Machine-learning estimates, not calculations

I4/mcm Hf2Ge(112) on Fm-3m CoSi2(110) by ML-estimated r2SCAN+rVV10 → separation work 3.71 J m⁻²
Fd-3m LaPt2(111) on P63/mmc La(0001) by ML-estimated r2SCAN+rVV10 → separation work 2.56 J m⁻²